formula & symmetry & case & method & remark & (+/0) defect level above the top of the valence band [eV] \\
\hline
La3CuGeS7 & P63 & V_Cu & ML-DD-RSH-CAM & further charges may be stable & 0.37 \\
chalcopyrite ZnSiN2 & - & H_i & ML-HSE06 & further charges may be stable & 3.71 \\
tetragonal NaBH4 & P42/nmc & Ga_B & ML-r2SCAN with HSE06 band edges & further charges may be stable & 2.93 \\
NH4FeBr3 & P1 & N_Br & ML-HSE06 & further charges may be stable & 0.99 \\
Ba3As14 & P21/c & C_As & ML-HSE06 & further charges may be stable & 0.43 \\
Sr3Ti2O7 & Cmc21 & Sb on O's site & ML-HSE06 & further charges may be stable & 3.02 \\
Be2SeS & P-42c & Be_S & ML-r2SCAN+rVV10 with HSE06 band edges & further charges may be stable & 2.19 \\
In2AsP & R3m & V_As & ML-HSE06 & further charges may be stable & 0.73 \\
In2AlP3 & P-1 & P_i & ML-HSE06 & further charges may be stable & 0.94 \\
MgZnSe2 & R3m & Gd_Mg & ML-HSE06 & further charges may be stable; 4f levels left out & 2.74 \\
NdYSc2O6 & Pm & Sc vacancy & ML-HSE06 & further charges may be stable; 4f levels left out & 1.14 \\
Li2GaAlO4 & P-3m1 & V_O & ML-DD-RSH-CAM & further charges may be stable & 5.09 \\